Estimates, from a fitted model

For each compound: ML-estimated volume per atom [Å³]; ML-estimated elastic modulus [gigapascals]; ML-estimated melting point T_m [K]; ML-estimated incompressibility [GPa]
Ge2 V1 14.89 252 1442 135
CaBiSiS4F (Pcca) 21.0 64 1217 52
Al3 La3 O12 Sc2 12.67 204 2165 158
H7 Na4 O18 P4 Ru2 10.43 72 864 49.1
Ca2ScCoPb3O10 12.74 147 1539 139
Cd1 Cs4 H6 26.1 18.7 632 9.8
Ni7 Sb4 Yb3 16.47 121 1523 123
NaCa3C2N7F3 13.07 64 1045 55
ZnSrCO3 13.73 84 1304 71
BiH6C3N 11.50 20.6 457 12.9
Ni3 P3 Rb4 S12 24.7 27.0 1053 19.7
Ce3ZrP5 21.6 130 2014 90
Er1 F1 O1 12.77 192 2379 145
K2 S4 Tl1 28.0 25.7 706 18.4
F23 Mo2 P4 Si4 14.78 28.4 509 15.2
O1 Sb2 Sr2 Zn2 23.8 72 1379 51
Tl3Cd2In3Ga4Te17 33.1 37.3 906 26.5
CCsO2Sb4 28.1 25.6 813 19.0
Ca2IrO6Tb 12.69 158 2004 153
Ba6 Li23 31.1 11.0 517 10.9
H8 Mo1 O4 P2 10.58 23.7 459 14.9
Na6Fe4Co3O12 11.89 106 1420 98
GePPt 16.37 219 1388 175
As0.36In0.64Cr2Se4 21.8 70 1322 62
CCa2F5FeO3 12.60 78 1067 68
BaC3O6 12.83 42.1 878 37.8
Br2 H4 O1 Ti3 13.05 66 1096 38.0
Rh1 Tl2 21.3 75 903 75
Fe1 H5 O9 Sb2 9.33 127 960 94
Hf2SbC2 16.00 163 2306 110
Ag2 Cd3 O14 P4 (No. 2) 12.81 81 1189 78
Ga1 Se1 Zr1 19.05 159 1681 104